Estimated by a model fitted to DFT

At the surrogate HSE06 level, Mn$_{i}$ migration in cadmium(II) telluride (q = +2) shows a migration barrier of 0.58 eV. According to estimated r²SCAN, B migration by the vacancy mechanism in MgO (Fm-3m) (rock-salt, on Mg's site, paired with a vacancy of Mg, charge -1) has a migration barrier of 2.24 eV. At the surrogate HSE06 level, Fe$_{i}$ migration in aluminium nitride (q = +3) shows a migration barrier of 2.13 eV. According to estimated HSE06, Ta$_{i}$ migration in bixbyite diindium trioxide (q = +1) has a migration barrier of 1.83 eV. According to ML-predicted r²SCAN, Fe$_{i}$ migration in rutile germanium(IV) oxide (q = +2) has a migration barrier of 0.62 eV. According to ML-predicted r²SCAN, Au$_{i}$ migration in gallium(III) antimonide (q = +1) has a migration barrier of 0.34 eV. At the ML-estimated HSE06 level, the molybdenum–vacancy pair moving on the calcium sublattice in fluorite-type calcium difluoride (q = 0) shows a migration barrier of 2.73 eV. At the ML-r²SCAN level, Ga$_{i}$ migration in α-quartz silicon(IV) oxide (q = -1) shows a migration barrier of 0.82 eV. At the estimated r²SCAN level, the calcium–vacancy pair moving on the rhodium sublattice in elemental rhodium shows a migration barrier of 1.94 eV. According to ML-estimated HSE06, Ca$_{i}$ migration in ordered crystalline indium gallium zinc oxide (q = +2) has a migration barrier of 1.13 eV. According to estimated r²SCAN, Mn migration by the interstitial mechanism in LiTaO3 (R3c) (rhombohedral, charge +2) has a migration barrier of 1.97 eV. According to ML-estimated r²SCAN, Ru migration by the vacancy mechanism in ZrN (Fm-3m) (rock-salt, on N's site, paired with a vacancy of N) has a migration barrier of 3.95 eV. At the estimated r²SCAN level, Mo$_{i}$ migration in indium monophosphide (q = +2) shows a migration barrier of 1.23 eV. According to ML-predicted HSE06, the sodium–vacancy pair moving on the aluminum sublattice in θ-aluminum(III) oxide (q = -5) has a migration barrier of 2.65 eV. At the estimated r²SCAN level, the titanium–vacancy pair moving on the carbon sublattice in 4H-carborundum (q = -2) shows a migration barrier of 4.31 eV. At the ML-r²SCAN level, Ta$_{i}$ migration in ordered ferroelectric Hf$_{0.5}$Zr$_{0.5}$O$_2$ (q = +5) shows a migration barrier of 2.46 eV. According to surrogate r²SCAN, Re migration by the vacancy mechanism in Sc2O3 (Ia-3) (bixbyite, on Sc's site, paired with a vacancy of Sc, charge -1) has a migration barrier of 3.22 eV. At the ML-estimated HSE06 level, Co$_{i}$ migration in zinc-blende boron nitride (q = 0) shows a migration barrier of 0.74 eV. At the estimated r²SCAN level, Lu migration by the interstitial mechanism in ZrO2 (P21/c) (monoclinic, charge +3) shows a migration barrier of 2.1 eV. According to ML-predicted r²SCAN, H migration by the interstitial mechanism in Ga2O3 (C2/m) (β-phase, charge -1) has a migration barrier of 0.96 eV. At the estimated HSE06 level, the magnesium–vacancy pair moving on the zinc sublattice in zinc telluride (q = -2) shows a migration barrier of 1.31 eV. At the ML-estimated HSE06 level, Cu$_{i}$ migration in bixbyite yttrium sesquioxide (q = +2) shows a migration barrier of 1.12 eV. At the estimated r²SCAN level, Zn migration by the vacancy mechanism in C (Fd-3m) (diamond-cubic, on C's site, paired with a vacancy of C, charge -2) shows a migration barrier of 7.83 eV. At the ML-HSE06 level, I migration by the interstitial mechanism in WSe2 (P63/mmc) (bulk 2H, charge -1) shows a migration barrier of 1.33 eV. According to ML-predicted r²SCAN, Si migration by the vacancy mechanism in ZnO (P63mc) (wurtzite, on Zn's site, paired with a vacancy of Zn, charge -2) has a migration barrier of 2.05 eV. At the estimated r²SCAN level, the silicon–vacancy pair moving on the nitrogen sublattice in WC-type tantalum(III) nitride shows a migration barrier of 5.35 eV. According to ML-predicted r²SCAN, the titanium–vacancy pair moving on the silicon sublattice in fluorite-type cobalt disilicide has a migration barrier of 1.86 eV. According to estimated HSE06, Ru$_{i}$ migration in germanium (q = +1) has a migration barrier of 0.63 eV. At the surrogate HSE06 level, Ca$_{i}$ migration in zircon-type ZrSiO$_4$ (q = +2) shows a migration barrier of 0.25 eV. According to ML-estimated r²SCAN, Ga$_{i}$ migration in orthorhombic disilicon dinitride oxide (q = 0) has a migration barrier of 0.72 eV. At the ML-estimated r²SCAN level, Be migration by the vacancy mechanism in Ti (P63/mmc) (hcp, on Ti's site, paired with a vacancy of Ti) shows a migration barrier of 0.87 eV. At the ML-estimated HSE06 level, Cr$_{i}$ migration in gallium mononitride (q = 0) shows a migration barrier of 1.61 eV.